Estimated by a model fitted to DFT

1. P6322 Ni3N(10-11) on I41md NbAs(101): ML-estimated r²SCAN+rVV10 work of separation (WoS) 3.5 J/m²
2. GeSe(100) with a Hf₅Ge₃(0001) overlayer: ML-estimated r²SCAN+rVV10 (remark: this method failed a lab check: work of separation) work of separation (WoS) 2.3 J/m²
3. R-3m KTbS2(10-14) on Fm-3m LiH(100): ML-estimated r²SCAN+rVV10 work of separation (WoS) 0.4 J/m²
4. Pm-3m Ba3SnO(100) on Fd-3m SrPd2(100): ML-estimated r²SCAN+rVV10 work of separation (WoS) 2.2 J/m²